Calculated results with some random noise added

Compound	Space group	System	Theory	Result
sapphire (aluminium oxide)	-	Vac_O-Vac_Al	approximate HSE	transition level above valence band (0/-1) 1.65 eV
wurtzite zinc(II) oxide	P6₃mc	Si_Zn-Cu_Zn	approximate HSE	binding energy (positive if they attract) (Cu_Zn(0) + Si_Zn(+2) + e⁻ → Cu_Zn–Si_Zn(+1)) 0.77 eV